tetragonal Sn [I41/amd], Y as a dilute alloying solute | ML-r2SCAN | E_sol relative to the pure solute element: -1.18 eV
amorphous Zr80Fe16Nb4 oxide | ML-r2SCAN (remark: a learned potential made the glass) | dielectric constant κ (static): 23.0
CuAu2TaTe4 [I222] | ML-r²SCAN+rVV10 | bulk modulus B0: 26.5 GPa
monoclinic (YO)(PF6) [P21] | ML-HSE06 | predicted Eg: 8.57 eV
melt-quenched amorphous Ge4S61Sb35 | ML-HSE06 (remark: a learned potential made the glass) | predicted band gap (tail states excluded): 2.39 eV
monoclinic AlP6N11 [C2/m] | ML-r²SCAN+rVV10 | E_f: -0.66 eV per atom
LuS(100) on a ZnSe(110) substrate | ML-r²SCAN+rVV10 (remark: this method failed a lab check) | interface separation energy: 0.90 J m⁻²
K2P2S6 [Immm] | ML-HSE06 with spin-orbit coupling where it matters, averaged at 300 K, over all directions | direction-averaged hole mass from HSE06: 1.31 m_0